Estimates for ideal, clean interfaces

At the ML-estimated r²SCAN+rVV10 level, tetragonal CuAlS2(101) on an antifluorite Na2O(110) substrate shows an ideal work of separation of 1.17 J/m^2.
At the ML-estimated r²SCAN+rVV10 level, the Cr(110)–β-NaFeO2-type MgSiN2(100) interface (remark: this method failed its lab check) shows an ideal work of separation of 2.87 J/m^2.
According to ML-estimated r²SCAN+rVV10, hexagonal TaS2(0001) on a sulvanite-type Cu3TaTe4(110) substrate (remark: this method failed a lab check: work of separation) has an ideal work of separation of 0.5 J/m^2.
At the ML-estimated r²SCAN+rVV10 level, I4/m Ta4N5(100) on Pm-3m Ti3AlC(100) shows an ideal work of separation of 3.38 J/m^2.
According to ML-estimated r²SCAN+rVV10, Fm-3m Th(100) on P42/mnm TaO2(100) has an ideal work of separation of 2.1 J/m^2.
At the ML-estimated r²SCAN+rVV10 level, β-Ta2N(10-10) on a monoclinic V2Se9(110) substrate (remark: this method failed a lab check: work of separation) shows an ideal work of separation of 2.91 J/m^2.
At the ML-estimated r²SCAN+rVV10 level, the Cr(110)–scheelite-type LiYF4(112) interface (remark: this method failed a lab check: a work of adhesion's change between two substrates) shows an ideal work of separation of 0.83 J/m^2.
At the ML-estimated r²SCAN+rVV10 level, Pnnm PtO2(010) on Pnnm RuSb2(110) shows an ideal work of separation of 2.73 J/m^2.
According to ML-estimated r²SCAN+rVV10, cubic Ir(110) on an orthorhombic La2TiO5(100) substrate (remark: this method failed a lab check: work of separation) has an ideal work of separation of 2.16 J/m^2.
At the ML-estimated r²SCAN+rVV10 level, Pm-3m TiIr3(111) on P-3m1 SnS2(0001) (remark: this method failed a lab check: work of separation) shows an ideal work of separation of 2.08 J/m^2.
According to ML-estimated r²SCAN+rVV10, I4/mmm Ba2SnO4(001) on I-4 Cu2ZnGeTe4(001) has an ideal work of separation of 0.94 J/m^2.
According to ML-estimated r²SCAN+rVV10, orthorhombic Pd3Te2(010) on a cubic LaPt2(110) substrate has an ideal work of separation of 2.36 J/m^2.